Machine-learning estimates, not calculations

orthorhombic LaRh (010) on top of cubic Cu₃TaS₄ (110) by ML-r2SCAN+rVV10 (remark: this method failed a lab check: work of separation) -> work of separation 1.43 J/m²